Surrogate-model predictions

monoclinic hafnium oxide, Al_Hf–Sr_Hf center by ML-estimated HSE06 (remark: shallow levels aren't counted) -> (0/-1) level relative to the valence band maximum 0.8 eV
molybdenite (molybdenum disulfide) in P6_3/mmc, Ga_Mo–Sc_Mo center by ML-HSE06 (remark: shallow levels aren't counted) -> (-1/-2) level relative to the valence band maximum 0.52 eV
silicon (Si), Ag_Si–In_Si center by surrogate HSE06 (remark: shallow levels aren't counted) -> (+1/0) level relative to the valence band maximum 0.17 eV
β-silicon nitride, C_Si–Cr_i center by ML-estimated HSE06 (remark: shallow levels aren't counted) -> (-2/-3) level relative to the valence band maximum 5.09 eV
sapphire (alumina), Cu_Al–V_Al center by ML-estimated HSE06 (remark: shallow levels aren't counted) -> (-1/-2) level relative to the valence band maximum 1.82 eV
hexagonal La2O3 in P-3m1, Ge on La's site next to N on O's site by estimated HSE06 (remark: shallow levels aren't counted) -> (+6/+5) level relative to the valence band maximum 1.07 eV
gallium arsenide (GaAs), Cu_Ga–O_i center by estimated HSE06 (remark: shallow levels aren't counted) -> (0/-1) level relative to the valence band maximum 0.26 eV
h-boron nitride in P6_3/mmc, Si_B–Zr_B center by ML-HSE06 (remark: shallow levels aren't counted) -> (+1/0) level relative to the valence band maximum 2.83 eV